Estimates for ideal, clean interfaces

the K(110)/Pd-terminated PdCoO2(0001) interface was studied in ML-predicted r²SCAN+rVV10 (remark: this method has passed no lab check, and failed one on pairs that react), where its work of separation equals 1.43 J/m².

I-42d AgAlS2(101) on Pmn21 Cu3PSe4(010) was studied in ML-predicted r²SCAN+rVV10, where its work of separation equals 0.38 J/m².

the SrO(100) (Fm-3m)/PtP2(100) (Pa-3) interface was studied in ML-predicted r²SCAN+rVV10, where its work of separation equals 0.64 J/m².

the NiSi(001) (Pnma)/TaN(100) (Fm-3m) interface was studied in ML-predicted r²SCAN+rVV10, where its work of separation equals 2.31 J/m².

the Ti2AlN(0001) (P63/mmc)/Ta2N(0001) (P-31m) interface was studied in ML-predicted r²SCAN+rVV10, where its work of separation equals 6.35 J/m².

Within ML-predicted r²SCAN+rVV10, P4/mbm Hf3Si2(100) on Pnnm RuP2(010) (remark: this method failed a lab check: work of separation) is found to have a work of separation of 3.05 J/m².

the Co(100) (Fm-3m)/TiSi2(010) (Cmcm) interface was studied in ML-predicted r²SCAN+rVV10, where its work of separation equals 5.82 J/m².

the MoB2(10-14) (R-3m)/TlSbTe2(0001) (R-3m) interface was studied in ML-predicted r²SCAN+rVV10 (remark: this method failed a lab check: work of separation), where its work of separation equals 0.83 J/m².

Within ML-predicted r²SCAN+rVV10, Pm-3m FeRh(110) on Cc Cu2SiS3(010) (remark: this method failed a lab check: work of separation) is found to have a work of separation of 2.07 J/m².

Within ML-predicted r²SCAN+rVV10, the NiSi2(111) (Fm-3m)/SmRh(110) (Pm-3m) interface is found to have a work of separation of 2.9 J/m².

R-3m PtCoO2(01-12) on R-3m Sb2Te3(0001) was studied in ML-predicted r²SCAN+rVV10 (remark: this method failed a lab check: work of separation), where its work of separation equals 0.67 J/m².

Within ML-predicted r²SCAN+rVV10, the HoTl(110) (Pm-3m)/Nb3Au(100) (Pm-3n) interface is found to have a work of separation of 2.99 J/m².

Fdd2 Y3Ge5(001) on Fm-3m RbF(100) was studied in ML-predicted r²SCAN+rVV10 (remark: this method failed a lab check: work of separation), where its work of separation equals 0.29 J/m².

the Nb5Se4(110) (I4/m)/TiSb2(110) (I4/mcm) interface was studied in ML-predicted r²SCAN+rVV10, where its work of separation equals 1.06 J/m².

the K2Se3(110) (Cmc21)/Se(10-10) (P3121) interface was studied in ML-predicted r²SCAN+rVV10, where its work of separation equals 0.27 J/m².

Within ML-predicted r²SCAN+rVV10, the Cr(110) (Im-3m)/RuGa2(111) (Fddd) interface (remark: this method failed a lab check: work of separation) is found to have a work of separation of 3.09 J/m².

Within ML-predicted r²SCAN+rVV10, the HfIr3(100) (Pm-3m)/Nb2Se(001) (C2/m) interface is found to have a work of separation of 2.87 J/m².

Within ML-predicted r²SCAN+rVV10, the HfSi(001) (Pnma)/La2O3(01-11) (P-3m1) interface (remark: this method failed a lab check: work of separation) is found to have a work of separation of 1.81 J/m².

Within ML-predicted r²SCAN+rVV10, the Cr3Si(110) (Pm-3n)/CuInS2(110) (I-42d) interface (remark: this method failed a lab check: work of separation) is found to have a work of separation of 2.89 J/m².

Within ML-predicted r²SCAN+rVV10, the VB2(10-12) (P6/mmm)/C(111) (Fd-3m) interface (remark: this method failed a lab check: work of separation) is found to have a work of separation of 5.35 J/m².

Within ML-predicted r²SCAN+rVV10, Pt3Sn(111) on Ca-ended CaTiO3(010) (orthorhombic perovskite structure) (remark: this method failed a lab check: a work of adhesion's change between two substrates) is found to have a work of separation of 1.05 J/m².

Within ML-predicted r²SCAN+rVV10, the Pd3Sn(111) (Pm-3m)/Ir(100) (Fm-3m) interface is found to have a work of separation of 4.05 J/m².

Within ML-predicted r²SCAN+rVV10, Pbam Ru5Si3(010) on P6/mmm VB2(10-12) is found to have a work of separation of 4.62 J/m².

the Li(110) (Im-3m)/Sn(110) (I41/amd) interface was studied in ML-predicted r²SCAN+rVV10, where its work of separation equals 1.63 J/m².